Ag5 Al7 La1 (Imm2) by ML-r2SCAN meta-GGA → Θ$_{D}$ 375 K
Cd2 O1 Se1 (I-42d), lithium atom occupying a cadmium lattice site (Li$_\text{Cd}$), in the growth limit that most favours this defect by ML-r²SCAN with HSE06 band edges (remark: further charges may be stable) → formation energy E$_{f}$ of the defect with charge 0 for a Fermi level at the top of the valence band 1.30 eV